Machine-learning estimates, not calculations

{"formula": "Cmcm NbB(010) on Fm-3m K2O(111)", "xc": "surrogate r2SCAN+rVV10", "remark": "this method failed a lab check: work of separation", "work of separation W_sep [J m-2]": 0.4}
{"formula": "cubic SrTiO3(110)/orthorhombic PtO2(100)", "xc": "surrogate r2SCAN+rVV10", "work of separation W_sep [J m-2]": 2.1}
{"formula": "trigonal Co2AlSi2(11-20)/hexagonal close-packed Os(10-10)", "xc": "surrogate r2SCAN+rVV10", "work of separation W_sep [J m-2]": 4.6}
{"formula": "TiO2(100) (P4_2/mnm)/cubic InAs(110)", "xc": "surrogate r2SCAN+rVV10", "work of separation W_sep [J m-2]": 0.3}
{"formula": "cubic ScS(100)/hexagonal Ru(10-10)", "xc": "surrogate r2SCAN+rVV10", "work of separation W_sep [J m-2]": 2.8}
{"formula": "rutile-type RuO2(101)/tetragonal Cu2WS4(001)", "xc": "surrogate r2SCAN+rVV10", "remark": "this method failed a lab check: work of separation", "work of separation W_sep [J m-2]": 0.3}
{"formula": "cubic La(111)/orthorhombic Pt3Ge2(100)", "xc": "surrogate r2SCAN+rVV10", "work of separation W_sep [J m-2]": 4}
{"formula": "tetragonal ZnF2(100)/sulvanite-type Cu3VSe4(110)", "xc": "surrogate r2SCAN+rVV10", "work of separation W_sep [J m-2]": 0.6}
{"formula": "hexagonal Tc(0001)/orthorhombic InBr(110)", "xc": "surrogate r2SCAN+rVV10", "remark": "this method failed a lab check: work of separation", "work of separation W_sep [J m-2]": 1.3}
{"formula": "P6/mmm ThNi2(10-10) on Fm-3m TiN(100)", "xc": "surrogate r2SCAN+rVV10", "work of separation W_sep [J m-2]": 2.6}
{"formula": "Im-3m Ir3Ge7(110) on P63/mcm Y5Si3(10-10)", "xc": "surrogate r2SCAN+rVV10", "work of separation W_sep [J m-2]": 3}
{"formula": "P4/mmm TiAl(001) on I4/mmm Sr3Ti2O7(001)", "xc": "surrogate r2SCAN+rVV10", "remark": "this method failed a lab check: work of separation", "work of separation W_sep [J m-2]": 1.9}
{"formula": "rutile-type RuO2(110)/monoclinic ZrSe3(001)", "xc": "surrogate r2SCAN+rVV10", "remark": "this method failed a lab check: work of separation", "work of separation W_sep [J m-2]": 0.4}
{"formula": "cubic ScPt3(100)/rhombohedral Ni3Se2(10-11)", "xc": "surrogate r2SCAN+rVV10", "work of separation W_sep [J m-2]": 2.2}
{"formula": "cubic Nb3Al2C(100)/cubic ZrC(100)", "xc": "surrogate r2SCAN+rVV10", "work of separation W_sep [J m-2]": 2.8}
{"formula": "trigonal SiO2(10-10)/rhombohedral IrF3(01-12)", "xc": "surrogate r2SCAN+rVV10", "work of separation W_sep [J m-2]": 3.5}